| formula | symmetry | method | surface energy γ [J/m2] |
|---|---|---|---|
| BiGaWO6(11-24) slab | P-31c | ML-r2SCAN | 0.60 |
| Be2SeS(110) slab | P-4m2 | ML-r2SCAN+rVV10 | 0.77 |